Compound	Symmetry	System	Method	Remark	Result
YP(100) [Fm-3m]/Hf<sub>3</sub>Ge<sub>2</sub>(100) [P4/mbm]	-	-	ML-r²SCAN+rVV10	this method failed a lab check	work of separation 1.9 J/m²
melt-quenched amorphous Si<sub>0.9</sub>Sc<sub>0.1</sub>O<sub>1.52</sub>N<sub>0.29</sub>	-	-	ML-DFT-r2SCAN	a learned potential made the glass	predicted gap with tail states 3.6 eV
Ba-Sr-Ir compound BaSr<sub>3</sub>Ir<sub>2</sub>	C2/m	(10-1)-oriented surface	ML-r²SCAN+rVV10	-	surface energy 0.4 J/m²
cadmium beryllium sulfide (Cd<sub>3</sub>BeS<sub>4</sub>)	P-43m	In atom occupying a Cd lattice site (InCd)	ML-r²SCAN with HSE06 band edges	further charges may be stable	transition level above valence band (+1/0) 2.7 eV
PtCl2Br2	Cmmm	-	ML-DFT-HSE06	-	predicted band gap 1.6 eV
HgCuAgSiSe<sub>4</sub>	I-4	Li atom occupying a Hg lattice site (LiHg), under the most favorable growth conditions for the defect	ML-r²SCAN with HSE06 band edges	further charges may be stable	formation energy with Fermi level in mid gap 0.3 eV
Na<sub>2</sub>GeWO<sub>6</sub>	P-31c	T = 300 K	ML-DFT-r2SCAN	-	isotopically pure lattice thermal conductivity 4 W/(m K)
magnesium indium oxide (MgIn<sub>2</sub>O<sub>4</sub>)	P2<sub>1</sub>/c	-	ML-DFT-r2SCAN	-	bulk modulus 155 GPa
amorphous Ga40Hf39Si21 oxide	-	-	ML-r²SCAN+rVV10	a learned potential made the glass	density 6.2 g/cm³
KTaO<sub>3</sub>/SrSnO<sub>3</sub> interface on a (001) KNbO<sub>3</sub> substrate	-	-	an ML model of a dielectric-dependent hybrid with spin–orbit coupling	this method failed a lab check	electron barrier from the first layer into the second 0.3 eV
Pm-3m HoTl(110) on Cmce Bi2TeO6(110)	-	-	ML-r²SCAN+rVV10 with HSE06 band edges	this method failed a lab check; 4f levels left out	electron barrier -0.1 eV
MgCaOS	Pca2<sub>1</sub>	-	ML-DFT-r2SCAN	-	electronic permittivity 3.9
a-Ge<sub>0.5</sub>Nb<sub>0.5</sub>O<sub>1.37</sub>N<sub>0.59</sub>/1L-MoS<sub>2</sub> stack	-	-	ML-r²SCAN with hybrid band edges	a learned potential made the glass; this method failed a lab check	electron barrier 0.5 eV
Li<sub>3</sub>HZn<sub>2</sub>Ge<sub>2</sub>O<sub>8</sub>	P222	-	ML-DFT-HSE06	-	predicted band gap 4.8 eV
chromium tantalum gallium nitride (Cr<sub>2</sub>TaGa<sub>2</sub>N<sub>2</sub>)	P-3m1	(01-12)-oriented surface	ML-DFT-r2SCAN	-	work function 3.9 eV
scandium arsenide (ScAs<sub>2</sub>)	Fd-3m	-	ML-DFT-r2SCAN	without LO-TO splitting	highest zone-center phonon 248 cm⁻¹
La2Al5Ag10B3O20	C2/m	-	ML-r²SCAN0	-	formation energy -2.1 eV per atom
barium sodium tin sulfide (Ba<sub>4</sub>Na<sub>6</sub>Sn<sub>2</sub>S<sub>9</sub>)	P-1	-	ML-r²SCAN+rVV10	-	predicted band gap 2.3 eV
I4/m Ti5Se4(100) on Pnma CaZrO3(010)	-	-	ML-r²SCAN+rVV10 with HSE06 band edges	this method failed a lab check	electron barrier 1.3 eV
bilayer ZnBi<sub>2</sub>Te<sub>4</sub>	-	-	ML-r²SCAN+rVV10	this method failed a lab check	work of separation 0.30 J/m²
a-W<sub>58</sub>Mo<sub>39</sub>Zn<sub>3</sub>	-	-	ML-DFT-r2SCAN	a learned potential made the glass; the modulus is about 15% above a fully relaxed glass's	Young's modulus 202 GPa
melt-quenched amorphous HfO<sub>2</sub>-TeO<sub>2</sub>-Ta<sub>2</sub>O<sub>5</sub> (molar ratio 53.1:33.9:13)	-	-	ML-DFT-r2SCAN	a learned potential made the glass	static dielectric constant 18
SrZr<sub>0.25</sub>Hf<sub>0.75</sub>O<sub>3</sub>/La<sub>0.5</sub>Bi<sub>0.5</sub>Al<sub>0.25</sub>Sc<sub>0.75</sub>O<sub>3</sub> interface on a (001) Ba<sub>0.5</sub>Pb<sub>0.5</sub>Hf<sub>0.25</sub>Sn<sub>0.75</sub>O<sub>3</sub> substrate	-	-	an ML model of a dielectric-dependent hybrid with spin–orbit coupling	this method failed a lab check	electron barrier from the first layer into the second -1.3 eV
PtH4	I4/mmm	-	ML-DFT-r2SCAN	-	predicted band gap 0.0 eV
Ga(010)/ZrSiO<sub>4</sub>(101) (zircon structure)	-	-	ML-r²SCAN+rVV10 with HSE06 band edges	-	electron barrier 2.5 eV
PtSn<sub>2</sub> deposited on AlN(10-10)	-	-	ML-r²SCAN with HSE06 band edges	this method failed a lab check	electron barrier 2.9 eV
tantalum vanadium mercury carbide (TaVHgC)	P-3m1	-	ML-DFT-r2SCAN	-	predicted band gap 0.0 eV
Pb<sub>5</sub>Sb<sub>3</sub>O<sub>12</sub>F	P1	-	ML-DFT-r2SCAN	-	mean lattice thermal conductivity with one isotope of each element at 300 K by the Boltzmann equation in r2SCAN 0.9 W/(m K)
C15H9NO4S	P-1	at 300 K	ML-r²SCAN+U	-	isotopically pure lattice thermal conductivity 1.7 W/(m K)
Ti	P6<sub>3</sub>/mmc	isolated In impurity	ML-DFT-r2SCAN	-	heat of solution from its element -0.6 eV
HfNa<sub>2</sub>GeO<sub>5</sub>	Cmc2<sub>1</sub>	-	ML-DFT-HSE06	-	predicted band gap 5.0 eV
Y<sub>3</sub>Ba<sub>2</sub>Si<sub>3</sub>O<sub>12</sub>F	P6<sub>3</sub>/m	T = 300 K	ML-DFT-r2SCAN	-	isotopically pure lattice thermal conductivity 2.6 W/(m K)